ML estimates for known or invented materials.

Calculations on Zr3BaAs4 (space group P3m1) with ML-r2SCAN yield an unscreened Drude plasma frequency ħω_p of 3.01 eV.
With ML-r2SCAN, we obtain for the neutral V_Si defect in Si₂Co₁₂Se₇ (space group P6̄) (under silicon-rich conditions) a defect formation energy (no ionic relaxation) of 2.71 eV.
Calculations on Pd₅Ag₂Sn (space group I4/mmm) with ML-r2SCAN yield a largest intraband plasma frequency of 4.01 eV.
Calculations on C₁₀H₁₀FNO₃Ru (space group P1̄) with ML-r2SCAN+rVV10 shifted to the HSE06 gap yield an Abbe number V_d of 21.3.
Calculations on amorphous 50.4Nb₂O₅·39.1HfO₂·10.5GeO₂ with ML-r2SCAN+rVV10 (remark: a learned potential made the glass) yield an average number of nearest neighbors per cation of 5.69.
Calculations on Sn₃O₂(TeO₃) (space group Cmc2₁) with ML-r2SCAN+rVV10 and r2SCAN yield a (k_t²)_max of 5.01 %.
Calculations on Sr₂Au₃Zn (space group C2/c) with ML-r2SCAN yield a minimum principal-axis bare plasma energy ħω_p,min of 3.55 eV.
Calculations on AuZn₃ (space group I4/mmm) with ML-r2SCAN yield a luminous transmittance of a 10 nm thick film of 16.6 %.
With ML-r2SCAN, we obtain for KBaNaCaH₁₂N₆ (space group P2₁/c) a single-crystal elastic constant C11 of 35 GPa.
With ML-r2SCAN, we obtain for Hf₁₁Mg₂Mn₂Ga (space group P3̄1m) an absorptive part of the interband relative permittivity at 1.5 eV of 29.4.
With ML-r2SCAN + spin-orbit coupling, we obtain for Na3Sr3IO8 (space group P2) a CB spin-splitting coefficient α of 0.0575 eV Å.
Calculations on Y₆BaSi₂Se₁₄ (space group P2₁) with ML-HSE06 yield a sub-bandgap reflectance of 0.200.